Machine-learning estimates, not calculations

Calculations on F-43m BN(110) on Fm-3m LaN(100) with surrogate r2SCAN+rVV10 yield a work of separation W_sep of 1.61 J/m².
Calculations on CuBS₂ (110) covered by dititanium oxide (01-11) with surrogate r2SCAN+rVV10 (remark: this method failed a lab check: work of separation) yield a work of separation W_sep of 2.1 J/m².